Task: estimate the ML-r2SCAN+rVV10 result for a (111̄) slab of (RhO)(PF₆) (Cm).
Answer: surface energy γ 0.39 J/m2